{"formula": "PbO", "sg": "C2/c", "case": "(20-1) surface", "xc": "ML-DFT-r2SCAN", "IP [eV]": 4.83}